Surrogate-model predictions

estimated HSE06 gives the W_Ga-Zr_Ga pair in monoclinic Ga2O3 a E_B (neutral) of 0.08 eV.
ML-HSE06 gives the S_O-Ta_Hf pair in HfO2 (Pca21) a binding energy (attraction positive) for S_O(+6) + Ta_Hf(+1) → S_O–Ta_Hf(+7) of -0.74 eV.